{"compound": "SrAu2F8", "space_group": "C2/m", "method": "ML-r²SCAN+rVV10", "ΔE to next CB [eV]": 0.15}
{"compound": "ScHfPt2SnBi", "space_group": "P-4m2", "method": "ML-r²SCAN", "ΔE to next CB [eV]": 0.07}
{"compound": "Zn₂AlGeAs", "space_group": "C2", "method": "ML-r²SCAN", "ΔE to next CB [eV]": 0.27}
{"compound": "Rb2(N3)I", "space_group": "P4/mbm", "method": "ML-r²SCAN+rVV10", "ΔE to next CB [eV]": 0.13}